Machine-learning estimates (not simulated directly).

ML-r2SCAN with HSE06 band edges run on YScNi2Sb2 in P-4m2, Te on Sb's site (remark: further charges may be stable) finished: transition level above valence band (+1/0) = 0.41 eV
ML-r2SCAN and PBEsol+U run on triclinic NbInAg3Te4Mo4Se8 in P1, no. 1 finished: static permittivity = 15.2
an ML model of a dielectric-dependent hybrid + SOC run on β-Al0.5In0.25Ga1.25O3–β-Al0.75Ga1.25O3 heterointerface on a (−201) β-In0.25Ga1.75O3 substrate (remark: this method failed a lab check) finished: electron barrier from the first layer into the second = 0.25 eV
ML-HSE06 + SOC run on In0.5Al0.5As–In0.625Ga0.375As heterointerface on a (001) InP substrate (remark: this method failed a lab check) finished: electron barrier from the first layer into the second = -0.60 eV
ML-DFT (r2SCAN) run on orthorhombic Y2PdGe3 in Fmmm, no. 69 finished: plasma frequency = 3.22 eV
ML-DFT (r2SCAN) run on tetragonal Mg3Mn9AlFe3Pt3 in P4/mmm, no. 123 finished: energy of formation = -0.26 eV/atom
ML-DFT (r2SCAN) run on orthorhombic Cr6C2O(012) in Pnnm, no. 58 finished: work function = 3.99 eV
ML-GW (G0W0@r2SCAN) run on cubic CdIn2S4 finished: estimated band gap = 2.44 eV
ML-r2SCAN+rVV10 with HSE06 band edges run on yttrium fluoride (010) (β-YF3 type) with an antimony(0001) overlayer finished: electron barrier = 3.97 eV
ML-DFT (r2SCAN) run on orthorhombic Zr6Ru5Ir in Immm, no. 71 finished: energy of formation = -0.75 eV/atom
ML-r2SCAN with HSE06 band edges run on hexagonal La3BeAlS7 in P63, no. 173, thorium-for-lanthanum substitution (Th_{La}) (remark: further charges may be stable) finished: transition level above valence band (+1/0) = 2.66 eV
ML-r2SCAN+rVV10 run on hexagonal gallium nitride (10-10) deposited on orthorhombic ScAlN2(010) [wurtzite (10-10)] (remark: this method failed a lab check) finished: work of separation = 2.75 J/m²
ML-DFT (r2SCAN) run on tetragonal Al2Mo3O12(001) in P-4n2, no. 118 finished: ionization energy = 8.54 eV
ML-r2SCAN with HSE06 band edges run on monoclinic Cu2SiS3 in Cc, no. 9, phosphorus-for-sulfur substitution (P_{S}) (remark: further charges may be stable) finished: transition level above valence band (0/-1) = 0.58 eV
ML-r2SCAN+U run on tetragonal Rb2V4O9 in I-42d, no. 122 finished: estimated band gap = 2.00 eV
ML-DFT (LDA) run on orthorhombic SrCa2Be2ZnSi3(001) in Cmcm, no. 63 finished: work function = 2.04 eV
ML-DFT (r2SCAN) run on fcc Al, Fe in dilute solid solution finished: heat of solution from its element = -0.44 eV
ML-DFT (r2SCAN) run on interface between La5Si3 and AlGaN2(000-1) finished: interface energy = 0.39 J/m²
ML-r2SCAN+rVV10 run on monolayer Sb2Te3 on Co(10-10) finished: unrelaxed work of separation = 2.26 J/m²
ML-DFT (r2SCAN) run on amorphous SiO2/HfO2 with an oxide layer of 50% Ba and 50% Pa (remark: a learned potential made the glass; this method failed a lab check; the HfO2 is largely crystalline) finished: threshold shift = -0.688 V
ML-hybrid DFT (HSE06) run on inverse spinel MgGa2O4 in P4122, no. 91, carbon-for-oxygen substitution (C_{O}) (remark: further charges may be stable) finished: transition level above valence band (+1/0) = 2.63 eV
ML-DFT (r2SCAN) run on CaY2F8 in C2/m finished: bulk modulus = 93 GPa
ML-DFT (r2SCAN) run on trigonal NaPTeO6 in P-31c, no. 163 finished: bulk modulus = 75 GPa
ML-r2SCAN+rVV10 run on tetragonal TaRu(110) deposited on tetragonal Cu2CdSnTe4(101) (remark: this method failed a lab check) finished: work of separation = 2.47 J/m²